Machine-learning estimates, not calculations

Within ML-predicted HSE06, Al replacing Ga complexed with Li replacing Ga in monoclinic indium gallium zinc oxide (InGaZnO$_4$) (space group P2/m) (ordered alloy structure) (remark: shallow levels aren't counted) is found to have a (0/-1) charge transition level above the VBM of 0.76 eV. Within surrogate HSE06, Ga on Zr's site next to interstitial O in monoclinic ZrO2 (space group P21/c) is found to have a pair binding energy for neutral pair from neutral constituents (positive = bound) of 1.12 eV. Within ML-HSE06, N replacing O complexed with N replacing O in m-HfO$_2$ is found to have a pair binding energy for (N$_{\mathrm{O}}$-N$_{\mathrm{O}}$)$^{+4}$ from N$_{\mathrm{O}}^{+2}$ + N$_{\mathrm{O}}^{+2}$ (positive = bound) of 2.91 eV. Mo migration by the interstitial mechanism in SiC (space group P63mc) (4H, charge +3) was studied in ML-estimated r2SCAN, where its migration barrier equals 2.9 eV. Mg replacing Ga complexed with an O interstitial in gallium nitride (GaN) was studied in ML-predicted HSE06 (remark: shallow levels aren't counted), where its (-1/-3) charge transition level above the VBM equals 3.13 eV. Within estimated HSE06, N on O's site next to interstitial Ni in tetragonal SrTiO3 (space group I4/mcm) (remark: shallow levels aren't counted) is found to have a (+4/+1) charge transition level below the CBM of 1.91 eV. Nb on Ca's site next to interstitial Cr in CaF2 (space group Fm-3m) was studied in ML-HSE06, where its pair binding energy for neutral pair from neutral constituents (positive = bound) equals 1.26 eV. A Na interstitial complexed with an O interstitial in cubic C (space group Fd$\bar{3}$m) was studied in surrogate HSE06, where its pair binding energy for n-type limit, E$_F$ = E$_c$ (positive = bound) equals 3.55 eV.